Machine-learning estimates, not calculations

ML-predicted r2SCAN+rVV10 gives MgB<sub>2</sub> (10-11) [P6/mmm] on W (111) [Im-3m] an interfacial work of separation of 3.5 J/m2.